Machine-learning estimates for materials that may not exist (not calculations):

When cubic IrNbSn$_4$ in No. 216 is calculated with ML-r2SCAN, the bare conduction-electron plasma energy E$_p$ is 2.41 eV.
We ran ML-r2SCAN on Y3Pd12Lu in P4/mmm and found that its Im ε$_{inter}$ at ħω = 0.75 eV is 11.0.
We ran ML-r2SCAN shifted to the HSE06 gap on monoclinic AgCr$_4$O$_{14}$Tl$_3$ in No. 15 and found that its birefringence value (Δn) at λ = 589 nm is 0.131.
We ran ML-r2SCAN+rVV10 on monoclinic FeS$_8$Ti$_4$ in No. 12 and found that its ρλ product along the best axis is 24.1 ×10⁻¹⁶ Ω m².
When rhombohedral CrF$_6$Pd in No. 148 is calculated with ML-r2SCAN+U, the electron effective mass in the ab plane is 7.0 m_e.
We ran ML-r2SCAN on AgNO3 in R3m and found that its speed of sound (transverse waves) is 1.32 km s⁻¹.
When triclinic C$_{24}$H$_{20}$O$_{10}$S$_2$ in No. 2 is calculated with ML-r2SCAN+rVV10 shifted to the HSE06 gap, the E$_{onset}$ (direct absorption, α = 1/μm) is 3.54 eV.
We ran ML-r2SCAN on orthorhombic BaCrLa$_2$N$_4$ in No. 63 and found that its R(450 nm) is 25.8 %.